These calculated values have been blurred a little, so none is exact

{"formula": "zinc-blende SiGe", "sg": "F-43m", "case": "Sb_Si–Va_Si center, an ordered alloy", "xc": "approximate DFT-HSE06", "remark": "Sb_Si–v_Si(+1) can rearrange into a lower defect; Sb_Si–v_Si can rearrange into a lower defect", "binding energy (> 0 is attractive) for p-type limit, EF = Ev [eV]": 0.4}
{"formula": "Si", "sg": "Fd-3m", "case": "diffusion of silicon-site indium via silicon vacancies, diamond-cubic, neutral, unpaired electrons: 1", "xc": "approximate DFT-r2SCAN", "barrier to long-range migration in three dimensions [eV]": 2.56}
{"formula": "HfO2", "sg": "P21/c", "case": "B migration by the interstitial mechanism, monoclinic, charge +3", "xc": "approximate DFT-r2SCAN", "migration energy barrier along the [0 0 1] direction [eV]": 0.58}
{"formula": "wurtzite AlN", "sg": "P6_3mc", "case": "Hf_Al–O_N center", "xc": "approximate DFT-HSE06", "binding energy (> 0 is attractive) for Hf_Al (q = -1) + O_N (q = -1) → (Hf_Al-O_N) (q = -2) [eV]": 1.73}
{"formula": "wurtzite GaN", "sg": "P6_3mc", "case": "Be_Ga–P_N center", "xc": "approximate DFT-HSE06", "remark": "Be_Ga–P_N can rearrange into a lower defect", "binding energy (> 0 is attractive) for n-type limit, EF = Ec [eV]": 0.18}
{"formula": "4H-SiC", "sg": "P63mc", "case": "B on C's site next to Cl on C's site", "xc": "approximate DFT-HSE06", "(+/2+) CTL above the VBM [eV]": 2.57}
{"formula": "baddeleyite (ZrO2)", "case": "N_O–Y_Zr center", "xc": "approximate DFT-HSE06", "binding energy (> 0 is attractive) for N_O (q = -1) + Y_Zr (q = -1) → (N_O-Y_Zr) (q = -2) [eV]": -0.31}
{"formula": "corundum (Al2O3)", "case": "Ge_Al–N_O center", "xc": "approximate DFT-HSE06", "binding energy (> 0 is attractive) for Ge_Al (q = +1) + N_O (q = +1) → (Ge_Al-N_O) (q = +2) [eV]": 0.07}
{"formula": "Si3N4", "sg": "P6_3/m", "case": "Br_i diffusion, β-phase, -1 charge state", "xc": "approximate DFT-HSE06", "migration energy barrier along the [0 0 1] direction [eV]": 0.26}
{"formula": "β-Ga2O3", "sg": "C2/m", "case": "Ca_Ga–F_O center", "xc": "approximate DFT-HSE06", "binding energy (> 0 is attractive) for Ca_Ga (q = -1) + F_O (q = +1) → (Ca_Ga-F_O) (q = 0) [eV]": 1.12}
{"formula": "zinc-blende GaAs", "sg": "F-43m", "case": "B_Ga–Li_i center", "xc": "approximate DFT-HSE06", "binding energy (> 0 is attractive) for B_Ga (q = 0) + Li_i (q = +1) → (B_Ga-Li_i) (q = +1) [eV]": -0.16}
{"formula": "hexagonal BN", "case": "Al_B–B_N center", "xc": "approximate DFT-HSE06", "(0/+) CTL above the VBM [eV]": 1.5}
{"formula": "alpha-quartz SiO2", "sg": "P3221", "case": "Ga on Si's site next to Hf on Si's site", "xc": "approximate DFT-HSE06", "remark": "Ga_Si–Hf_Si(-1) is lower with its parts further apart", "binding energy (> 0 is attractive) for Ga_Si (q = -1) + Hf_Si (q = 0) → (Ga_Si-Hf_Si) (q = -1) [eV]": -0.45}
{"formula": "Ge", "sg": "Fd-3m", "case": "W_i diffusion, diamond-cubic, neutral", "xc": "approximate DFT-HSE06", "remark": "At the highest saddle the closed shell isn't the lowest electronic state; If the spin changes on the way, to 2 unpaired electrons, the barrier in r2SCAN in the smaller cell could be as low as 0.76 eV; If the spin changes on the way, to 4 unpaired electrons, the barrier in r2SCAN in the smaller cell could be as low as 0.84 eV", "barrier to long-range migration in three dimensions [eV]": 1.45}
{"formula": "B1 MgO", "case": "Ga_Mg–Va_O center", "xc": "approximate DFT-HSE06", "(0/+) CTL above the VBM [eV]": 5.33}